Values estimated by a neural network for possibly hypothetical materials (not calculations):

Crystal	Space group	Method	Remark	Result
YF$_{2}$Sn$_{2}$	P4/nmm	ML-r2SCAN	-	ε″ (interband, 2 eV) 12
LaHf$_{2}$Ga$_{3}$	Cmcm	ML-r2SCAN	-	R at the reflectance dip 44 %
Ca$_{2}$MgRh$_{3}$Sn$_{4}$	P-4m2	ML-r2SCAN	-	700–1350 nm absorption cross section per volume of a sphere in water in the small-particle limit 5.8 μm²/μm³
CuPd(110) on InTaO4(010) (wolframite structure)	-	ML-r2SCAN+rVV10	this method failed a lab check	work of adhesion (capped at twice the metal surface energy) 1.4 J/m2
Ir2AuGa	Pmmm	ML-r2SCAN	-	product of resistivity and electron mean free path along the most favourable axis 7 ×10⁻¹⁶ Ω m²
ScAsSe$_{3}$S	P-1	ML-r2SCAN+rVV10 and r2SCAN	-	strongest infrared line wavenumber 293 cm-1
Zr$_{4}$CuSnPoPd	P-6m2	ML-r2SCAN	-	elastic stiffness C44 51 GPa
In$_{5}$Pt$_{6}$Ga	Immm	ML-r2SCAN	-	ε″ (interband, 3 eV) 11
amorphous W48P30Al22	-	ML-r2SCAN	a learned potential made the glass	average bond length 2.73 Å
Y6Lu3Te6PtC4	Pm	ML-r2SCAN	-	maximum ρλ over the transport axes 261 ×10⁻¹⁶ Ω m²
Ca3Y2Si4O14	C2/c	ML-r2SCAN+U shifted to the HSE06 gap	-	long-wavelength index of refraction 1.7
I4/mcm Ta2Si(101) on Fm-3m TaC(100)	-	ML-r2SCAN+rVV10	-	contact potential difference 0.3 eV